Approximate values from a learned model (not simulated directly).

AlRbSe₃ [#14]
functional: ML-HSE06 hybrid DFT
estimated band gap: 2.83 eV

Rb₂Te₅ [#63]
functional: ML-r²SCAN+rVV10
average electron effective mass: 0.28 m0

ZnTiN2 [R-3m], Zn vacancy, in the growth that favours it most
functional: ML-r²SCAN with HSE06 band edges
remark: further charges may be stable
defect formation energy at mid-gap: 1.04 eV

Ni8Mg [I4/mmm]
functional: ML-r2SCAN meta-GGA
bulk modulus B: 187 GPa

Fe₂As/SiGe(001) Schottky junction
functional: ML-r²SCAN with HSE06 band edges
remark: this method failed a lab check
n-type Schottky barrier height: 0.65 eV

Cu₂MgSrF₁₀ [#97]
functional: ML-HSE06 hybrid DFT
ion-clamped dielectric constant: 2.39

PbSi₂O₆ [#162]
functional: ML-r2SCAN meta-GGA
estimated band gap: 1.50 eV

AlZn₂Ag₂ [#15]
functional: ML-r2SCAN meta-GGA
unscreened plasma frequency: 7.29 eV

ScCsSe₂ (11-23) [#166], from the bulk band edges
functional: ML-r²SCAN+rVV10
ionisation energy: 4.08 eV

CsVOF4 [P21/c], (001) surface, from the bulk band edges
functional: ML-r2SCAN meta-GGA
ionisation energy: 8.20 eV

C₂₂H₁₈O₈ [#14]
functional: ML-r2SCAN meta-GGA
ion-clamped dielectric constant: 3.04

amorphous Ti0.7Zr0.3O1.45N0.36 on monolayer WSe2
functional: ML-r²SCAN with hybrid band edges
remark: a learned potential made the glass; this method failed a lab check
electron tunneling barrier: -0.12 eV